crystal, symmetry, system, theory, remark, result
amorphous Sb0.8Ba0.2O2.2 on GaN, -, -, ML-r²SCAN with hybrid band edges, a learned potential made the glass; this method failed a lab check, electron barrier -0.07 eV
Y2SnTe(131) slab, Cmcm, -, ML-r2SCAN, -, work function 3.45 eV
RbScHfSe4, Pnma, (001) surface, ML-r2SCAN, -, ionization potential 4.95 eV
C11H11N3, C2, -, ML-r²SCAN+rVV10, -, shear modulus 5.2 GPa